Machine-learning estimates, not calculations

Within estimated r²SCAN+rVV10, LaGa₂(101̄1) on top of AlO₂H(100) (remark: this method failed a lab check: work of separation) is found to have a work of separation of 0.51 J/m².
CaCd₂Sb₂(0001) on top of SmSI(0001) was studied in estimated r²SCAN+rVV10, where its work of separation equals 0.42 J/m².
Ti₃SiC₂(101̄2) on top of TiAlN₂(001) [rock salt (100)] was studied in estimated r²SCAN+rVV10, where its work of separation equals 2.55 J/m².
Within estimated r²SCAN+rVV10, Pm-3m AuZn(110) on I4/mmm NbPd3(101) is found to have a work of separation of 3.5 J/m².
CaAg(001) on top of Pd(111) was studied in estimated r²SCAN+rVV10, where its work of separation equals 3.17 J/m².
Within estimated r²SCAN+rVV10, GaP(100) on top of PbSb₂O₆(101̄2) is found to have a work of separation of 1.96 J/m².
Within estimated r²SCAN+rVV10, trigonal SiO₂(101̄0) on top of Ba₂PCl(0001) is found to have a work of separation of 1.5 J/m².
Within estimated r²SCAN+rVV10, CuAu(101) on RuO2(100) (rutile structure) (remark: this method has passed no lab check, and failed one on pairs that react) is found to have a work of separation of 1.44 J/m².